Learned estimates of DFT results for possibly hypothetical materials (not first-principles results)

With ML-r²SCAN with HSE06 band edges, we obtain for N-terminated diamond(001) with a VCoSi overlayer (remark: this method failed a lab check) a hole barrier of 2.03 eV.

Calculations on GaN(000-1) with an YGa6 overlayer with ML-r²SCAN with HSE06 band edges (remark: this method failed a lab check) yield a hole barrier of 2.49 eV.

With ML-r²SCAN with HSE06 band edges, we obtain for Si(001) with an YPd3 overlayer, with interfacial Ir (remark: this method failed a lab check) a hole barrier of 0.59 eV.

Calculations on Nb3Ga2 on 6H-SiC(000-1) with ML-r²SCAN with HSE06 band edges (remark: this method failed a lab check) yield a hole barrier of 1.49 eV.